amorphous ErNbO₄/Si gate stack
functional: ML-r²SCAN with hybrid band edges
remark: a learned potential made the glass; this method failed a lab check; 4f levels left out
conduction band offset (CBO, ErNbO₄ minus Si): 0.62 eV

amorphous Ta₀.₆Si₀.₄O₂.₃/GaN gate stack
functional: ML-r²SCAN with hybrid band edges
remark: a learned potential made the glass; this method failed a lab check
conduction band offset (CBO, Ta₀.₆Si₀.₄O₂.₃ minus GaN): 1.73 eV

amorphous Zr₀.₈Tm₀.₂O₁.₉/single-layer MoSe₂ gate stack
functional: ML-r²SCAN with hybrid band edges
remark: a learned potential made the glass; this method failed a lab check; 4f levels left out
conduction band offset (CBO, Zr₀.₈Tm₀.₂O₁.₉ minus MoSe₂): 1.76 eV

amorphous Al0.5B0.5O0.91N0.39 on monolayer MoS2
functional: ML-r²SCAN with hybrid band edges
remark: a learned potential made the glass; this method failed a lab check
conduction band offset (CBO, Al₀.₅B₀.₅O₀.₉₁N₀.₃₉ minus MoS₂): 2.56 eV

amorphous Al0.5P0.5O1.22N0.52 on GaN
functional: ML-r²SCAN with hybrid band edges
remark: a learned potential made the glass; this method failed a lab check
conduction band offset (CBO, Al₀.₅P₀.₅O₁.₂₂N₀.₅₂ minus GaN): 3.46 eV

amorphous B₂O₃/InP gate stack
functional: ML-r²SCAN with hybrid band edges
remark: a learned potential made the glass; this method failed a lab check
conduction band offset (CBO, B₂O₃ minus InP): 5.00 eV

amorphous Hf₀.₆Ca₀.₄O₁.₆/4H-SiC gate stack
functional: ML-r²SCAN with hybrid band edges
remark: a learned potential made the glass; this method failed a lab check
conduction band offset (CBO, Hf₀.₆Ca₀.₄O₁.₆ minus 4H-SiC): 0.50 eV

amorphous La₀.₇Ti₀.₃ON₀.₄₃/GaN gate stack
functional: ML-r²SCAN with hybrid band edges
remark: a learned potential made the glass; this method failed a lab check
conduction band offset (CBO, La₀.₇Ti₀.₃O₁N₀.₄₃ minus GaN): 1.10 eV

amorphous Nb₀.₆Si₀.₄O₁.₄N₀.₆/Si gate stack
functional: ML-r²SCAN with hybrid band edges
remark: a learned potential made the glass; this method failed a lab check
conduction band offset (CBO, Nb₀.₆Si₀.₄O₁.₄N₀.₆ minus Si): 0.23 eV

amorphous Mg₀.₈Sc₀.₂O₁.₁/single-layer MoS₂ gate stack
functional: ML-r²SCAN with hybrid band edges
remark: a learned potential made the glass; this method failed a lab check
conduction band offset (CBO, Mg₀.₈Sc₀.₂O₁.₁ minus MoS₂): 3.10 eV

amorphous Ta₀.₉Y₀.₁O₂.₄/GaN gate stack
functional: ML-r²SCAN with hybrid band edges
remark: a learned potential made the glass; this method failed a lab check
conduction band offset (CBO, Ta₀.₉Y₀.₁O₂.₄ minus GaN): 1.33 eV

amorphous Si₀.₇Zn₀.₃O₁.₇/GaN gate stack
functional: ML-r²SCAN with hybrid band edges
remark: a learned potential made the glass; this method failed a lab check
conduction band offset (CBO, Si₀.₇Zn₀.₃O₁.₇ minus GaN): 2.64 eV

amorphous Sc₀.₆Ti₀.₄O₁.₀₃N₀.₄₄/4H-SiC gate stack
functional: ML-r²SCAN with hybrid band edges
remark: a learned potential made the glass; this method failed a lab check
conduction band offset (CBO, Sc₀.₆Ti₀.₄O₁.₀₃N₀.₄₄ minus 4H-SiC): -0.51 eV

amorphous Si₀.₁Ti₀.₉O₂/single-layer MoTe₂ gate stack
functional: ML-r²SCAN with hybrid band edges
remark: a learned potential made the glass; this method failed a lab check
conduction band offset (CBO, Ti₀.₉Si₀.₁O₂ minus MoTe₂): -0.06 eV

amorphous Ta₀.₆Al₀.₄O₂.₁/AlGaAs₂ gate stack
functional: ML-r²SCAN with hybrid band edges
remark: a learned potential made the glass; this method failed a lab check
conduction band offset (CBO, Ta₀.₆Al₀.₄O₂.₁ minus AlGaAs₂): 0.75 eV

amorphous Ta₀.₉Hf₀.₁O₂.₄₅/GaN gate stack
functional: ML-r²SCAN with hybrid band edges
remark: a learned potential made the glass; this method failed a lab check
conduction band offset (CBO, Ta₀.₉Hf₀.₁O₂.₄₅ minus GaN): 1.30 eV

amorphous Zr₀.₈Sc₀.₂O₁.₉/single-layer MoTe₂ gate stack
functional: ML-r²SCAN with hybrid band edges
remark: a learned potential made the glass; this method failed a lab check
conduction band offset (CBO, Zr₀.₈Sc₀.₂O₁.₉ minus MoTe₂): 1.50 eV

amorphous Dy₀.₉Ta₀.₁O₁.₆/GaN gate stack
functional: ML-r²SCAN with hybrid band edges
remark: a learned potential made the glass; this method failed a lab check; 4f levels left out
conduction band offset (CBO, Dy₀.₉Ta₀.₁O₁.₆ minus GaN): 1.46 eV

amorphous Ga₀.₇La₀.₃O₁.₅/4H-SiC gate stack
functional: ML-r²SCAN with hybrid band edges
remark: a learned potential made the glass; this method failed a lab check
conduction band offset (CBO, Ga₀.₇La₀.₃O₁.₅ minus 4H-SiC): -0.32 eV

amorphous GaAlO3 on 4H-SiC
functional: ML-r²SCAN with hybrid band edges
remark: a learned potential made the glass; this method failed a lab check
conduction band offset (CBO, GaAlO₃ minus 4H-SiC): -0.27 eV

amorphous Gd0.8Y0.2O1.5 on monolayer WS2
functional: ML-r²SCAN with hybrid band edges
remark: a learned potential made the glass; this method failed a lab check
conduction band offset (CBO, Gd₀.₈Y₀.₂O₁.₅ minus WS₂): 3.03 eV

amorphous Ga₂Sn₂O₇/single-layer WS₂ gate stack
functional: ML-r²SCAN with hybrid band edges
remark: a learned potential made the glass; this method failed a lab check
conduction band offset (CBO, Ga₂Sn₂O₇ minus WS₂): -1.37 eV

amorphous Al0.5Dy0.5O0.91N0.39 on 4H-SiC
functional: ML-r²SCAN with hybrid band edges
remark: a learned potential made the glass; this method failed a lab check; 4f levels left out
conduction band offset (CBO, Al₀.₅Dy₀.₅O₀.₉₁N₀.₃₉ minus 4H-SiC): 0.27 eV

amorphous Nb₀.₉P₀.₁O₂.₅/GaN gate stack
functional: ML-r²SCAN with hybrid band edges
remark: a learned potential made the glass; this method failed a lab check
conduction band offset (CBO, Nb₀.₉P₀.₁O₂.₅ minus GaN): 0.85 eV

amorphous Hf₀.₈Ba₀.₂O₁.₈/single-layer WSe₂ gate stack
functional: ML-r²SCAN with hybrid band edges
remark: a learned potential made the glass; this method failed a lab check
conduction band offset (CBO, Hf₀.₈Ba₀.₂O₁.₈ minus WSe₂): 2.30 eV

amorphous Ho₀.₉Y₀.₁O₁.₅/4H-SiC gate stack
functional: ML-r²SCAN with hybrid band edges
remark: a learned potential made the glass; this method failed a lab check; 4f levels left out
conduction band offset (CBO, Ho₀.₉Y₀.₁O₁.₅ minus 4H-SiC): -0.23 eV

amorphous Hf₀.₇Ba₀.₃O₁.₇/single-layer WSe₂ gate stack
functional: ML-r²SCAN with hybrid band edges
remark: a learned potential made the glass; this method failed a lab check
conduction band offset (CBO, Hf₀.₇Ba₀.₃O₁.₇ minus WSe₂): 2.56 eV

amorphous Sr0.8Ti0.2O1.2 on Si
functional: ML-r²SCAN with hybrid band edges
remark: a learned potential made the glass; this method failed a lab check
conduction band offset (CBO, Sr₀.₈Ti₀.₂O₁.₂ minus Si): 1.21 eV

amorphous B₀.₉Ni₀.₁O₁.₄₅/single-layer MoSe₂ gate stack
functional: ML-r²SCAN with hybrid band edges
remark: a learned potential made the glass; this method failed a lab check
conduction band offset (CBO, B₀.₉Ni₀.₁O₁.₄₅ minus MoSe₂): 2.67 eV

amorphous Si₀.₇Al₀.₃O₁.₈₅/4H-SiC gate stack
functional: ML-r²SCAN with hybrid band edges
remark: a learned potential made the glass; this method failed a lab check
conduction band offset (CBO, Si₀.₇Al₀.₃O₁.₈₅ minus 4H-SiC): 2.37 eV

amorphous Ga₂Mg₂O₇/AlGaAs₂ gate stack
functional: ML-r²SCAN with hybrid band edges
remark: a learned potential made the glass; this method failed a lab check
conduction band offset (CBO, Ga₂Mg₂O₇ minus AlGaAs₂): -0.04 eV

amorphous NbYO₄/single-layer MoS₂ gate stack
functional: ML-r²SCAN with hybrid band edges
remark: a learned potential made the glass; this method failed a lab check
conduction band offset (CBO, NbYO₄ minus MoS₂): 1.67 eV